Values estimated by a neural network

With ML-r2SCAN, we obtain for Ra4Ga2GeTeO12 [C2/m] an electronic permittivity by r2SCAN of 4.56.
Calculations on Fm-3m SrS(100)/F-43m AlP(110) with ML-r²SCAN+rVV10 with HSE06 band edges yield a valence offset (film less substrate) of -0.51 eV.
With ML-r²SCAN with HSE06 band edges, we obtain for interstitial H in InWO4 [P-3m1] (remark: further charges may be stable) a transition level above valence band (0/-1) of 3.16 eV.
With ML-r2SCAN, we obtain for a (01-18) slab of Co17Ni2Pd [R-3m] a work function of 4.85 eV.
Calculations on MgLaPSe [R3m] with ML-r²SCAN and r²SCAN+rVV10 yield an electronic permittivity of 7.75.
Calculations on a (111) slab of NaSr2TePdF5 [P-4] (from the bulk band edges) with ML-r2SCAN yield an ionization energy of 4.52 eV.
With ML-HSE06, we obtain for a (201) slab of dicalcium silicide [Pnma] (from the bulk band edges) an ionization energy of 2.95 eV.
Calculations on Fm-3m Cu(110) on Pm-3m BaSnO3(110) with ML-r²SCAN+rVV10 (remark: this method failed a lab check) yield a work of separation of 1.66 J/m².
Calculations on a (010) slab of LiYCl4 [P1] with ML-r2SCAN yield a surface energy of 0.14 J/m2.
Calculations on a (110) slab of Li3In2BTe6 [I-42d] with ML-r²SCAN+rVV10 yield an ionization energy of 5.61 eV.
With ML-r²SCAN+rVV10, we obtain for the (0001) surface of LiSn2Se3 [P-3m1] a surface energy of 0.35 J/m2.
Calculations on the Ga0.5625In0.4375P–AlSb heterointerface grown on InP(001) with ML-HSE06 + SOC (remark: this method failed a lab check) yield a hole barrier from the first layer into the second of -0.67 eV.
With ML-r2SCAN, we obtain for a (311) slab of Th2ScCuAg2Au6 [Fm-3m] a surface energy of 1.13 J/m2.
With ML-r2SCAN, we obtain for amorphous Si65N24O11 (at.%, 2.788 g/cm3) (remark: a learned potential made the glass) a static dielectric constant of 14.1.
With ML-r²SCAN+rVV10, we obtain for Pm-3m HfIr3(110) on C2/m ZnV2O6(10-1) (remark: this method failed a lab check) a work of separation of 2.04 J/m².
With ML-r²SCAN+U and HSE06, we obtain for NaLiNdFeO4 [R-3m] a static dielectric constant of 20.1.
With ML-RPBE, we obtain for a (10-13) slab of Sc8RhGa3 [P63mc] an adsorption energy of C by RPBE of 0.98 eV.
With ML-r²SCAN+D3, we obtain for amorphous Ge42Sb30Se28 (at.%) (remark: a learned potential made the glass) a formation energy of -0.02 eV/atom.
With ML-r²SCAN with HSE06 band edges, we obtain for Ni3Si on N-terminated diamond(001) (remark: this method failed a lab check) an electron barrier of 3.24 eV.
Calculations on the Sr–Ta antisite pair in SrTa2Si4O14 [P21] (charge: 0) with ML-r2SCAN yield an energy to exchange two nearby atoms of 5.35 eV.
With ML-HSE06, we obtain for a (11-1) slab of SrSb2F12 [C2] (from the bulk band edges) an ionization energy of 11.95 eV.
With ML-r2SCAN, we obtain for LiSn2Ni2 [I4/mmm] a predicted band gap of 0.00 eV.
With ML-r2SCAN, we obtain for the (110) surface of Zn16Ge16Sb7AsP24 [C2] an ionization energy of 5.01 eV.
With ML-r²SCAN+U, we obtain for Tl2UON5 [I4mm] a predicted band gap of 1.18 eV.